Estimates, from a fitted model

Columns: ML-estimated band gap [eV]; ML-estimated thermal conductivity k [W/(m K)]; ML-estimated high-frequency dielectric constant; ML-estimated highest optical phonon frequency [cm⁻¹]
Ba0.94Sr0.06Tb2Te4 is 1.37 1.0 7.7 160
B0.99Ga0.01N is 5.99 200 4.18 1200
Cu0.32Mn0.68SeO3 is 2.85 2.0 3.82 850
Ti0.965I0.0041P0.0639O1.967 is 3.23 4.1 5.6 900
NaV2S5 is 0.58 1.6 8.7 490
KGdZnTe3 is 1.98 0.9 6.9 190
K2Sn(TeS3)2 is 2.00 0.8 5.8 370
GaAs0.97Bi0.03 is 1.18 18 11.6 270
Al0.94Ga0.06N is 5.84 38 4.21 780
Y5Se7 is 2.11 2.2 6.9 230
Ba5NbN5 is 1.52 1.3 6.2 700
PtAsS3 is 1.69 6.8 9.1 400
Rb3BSe3 is 2.87 0.76 3.43 820
Tl2CdSiSe4 is 1.74 0.44 7.8 420
orthorhombic BiSeBr0.5I0.5 (space group Pnma, no. 62) is 1.36 0.60 9.9 190
NaSc0.99Ga0.01Se2 is 2.31 2.7 6.2 260